Calculated results with some random noise added

approximate HSE06 hybrid DFT run on monoclinic HfO2, Nb–Al complex (Nb_Hf–Al_Hf) finished: binding energy (positive if they attract) (Al_Hf(0) + Nb_Hf(+1) → Al_Hf–Nb_Hf(+1)) = -0.04 eV